# Predictions of a model fitted to DFT for real and hypothetical materials (not calculations)

Compound; Symmetry; Method; Remark; Predicted band gap [eV]
Rb₃Cs₃I₂F₄; P1̄, #2; ML-HSE06+D3; -; 5.19
Lu3AlO6; Cmc21; ML-HSE06; -; 5.84
ZnTl₂O₂F₄; P1̄, #2; ML-HSE06; -; 1.49
Ag2AsAlO4; P-1; ML-evGW0; -; 2.84
SrMgVF6; Cccm; ML-HSE06; -; 3.62
Ca6MgO7; R-3m; an ML model of an optimally tuned hybrid with spin-orbit coupling; -; 6.74
Hf3ScGeBCl6O8; P21/c; ML-HSE06; -; 5.28
Nb₂Ti₂BaO₆; P4/mmm, #123; ML-HSE06; -; 0.00
PdTaF6; C2/m; ML-DD-RSH-CAM with spin-orbit coupling; -; 6.30
potassium vanadium trioxide; Pbcn, #60; ML-HSE06; -; 4.79
MgCd3S4; P-43m; ML-HSE06; -; 2.67
LiAsTeO₆; C2/c, #15; ML-HSE06; -; 4.59
GaHg₂LiS₄; I4̄, #82; ML-HSE06; -; 2.08
DyAs₅O₁₄; C2/c, #15; ML-HSE06; 4f levels left out; 4.46
TaDy₃Te₂Cl₆O₁₀; P6₃/m, #176; ML-HSE06; 4f levels left out; 4.04
Ge₂O₂F₃; P1̄, #2; ML-HSE06; -; 4.09